Task: estimate the ML-r2SCAN meta-GGA result for VPd (Cmmm).
Answer: smallest eigenvalue of the unscreened plasma frequency tensor 3.3 eV

Q: What does ML-r2SCAN meta-GGA give for Zr2Ni6Ga (C2/m)?
A: The smallest eigenvalue of the unscreened plasma frequency tensor is 2.8 eV.

Q: What does ML-r2SCAN meta-GGA give for Rh6CuZn5 (Immm)?
A: The smallest eigenvalue of the unscreened plasma frequency tensor is 5.0 eV.

Q: What does ML-r2SCAN meta-GGA give for La3Zn17Ag3Pd (I4mm)?
A: The smallest eigenvalue of the unscreened plasma frequency tensor is 3.2 eV.